Wherever a method is named below, the value is a machine-learned estimate of what it would give, not a calculation or measurement. Some random noise has been added.

We consider ZrGa on Si(110) with substitutional Al at the interface (remark: an idealized interface), for which the estimated r2SCAN best-site segregation energy (interface minus semiconductor interior) is -1.74 eV.
The entry for the S-on-Si substitution at an interface site in the Mo3Si (A15)/SiGe(110) stack (remark: an idealized interface) records the estimated r2SCAN dopant segregation energy (positive if the dopant prefers the semiconductor interior to every interface site) as -2.39 eV.
If estimated r2SCAN is used for a single C interstitial at the boundary between Si(001) and a film of LaGe (remark: an idealized interface), the resulting interfacial dopant segregation energy is -3.7 eV.
For a system consisting of the amorphous TiO2/Si(001) interface with one As atom in place of a host Si atom (remark: an idealized interface; a learned potential made the glass), the estimated r2SCAN segregation energy (energy change on moving the dopant from inside the semiconductor to its most stable interface site) is -0.71 eV.
The value we adopt for the estimated r2SCAN segregation energy (dopant energy at the best interface site minus that inside the semiconductor) of VSi2 on Ge(110) with an extra Cr atom between lattice sites at the interface (remark: an idealized interface) is -2.8 eV.
Estimated minimum segregation energy (interface minus semiconductor interior, at the most favourable site) for the Au interstitial at an interface site in the Ta2B/Si(111) stack (remark: an idealized interface) (estimated r2SCAN): about -2.9 eV.
Checked the estimated r2SCAN interfacial segregation energy (energy at the preferred interface site, taking the semiconductor interior as zero) for Bi on the Si sublattice at the plane of contact between RhGa and Si(111) (remark: an idealized interface) and got -1.3 eV.
For a system consisting of N at a site normally held by Si at the buried interface of Sb (arsenic type)-covered Si(110) (remark: an idealized interface), the estimated r2SCAN interfacial segregation energy is -1.7 eV.
